AgInF4 in C2/c was studied in ML-r2SCAN meta-GGA, where its hole effective mass equals 11.0 m0.
Within ML-DD-RSH-CAM, Zr on Sc's site in Sc2Bi14WN34 in Cm (remark: further charges may be stable) is found to have a (−/0) thermodynamic transition level above the valence band edge of 1.44 eV.